Compound  Symmetry  Functional  Lowest plasmon [eV]
MgTc2NiSb4  C2  ML-DFT-r2SCAN  18.3